- (110)-oriented α-zinc aluminum sulfide surface, from the bulk band edges: ML-HSE06 ionization energy 7.48 eV
- (11-1)-oriented C20H12Cd3N14S6 surface [P-1, No. 2], from the bulk band edges: ML-HSE06 ionization energy 6.98 eV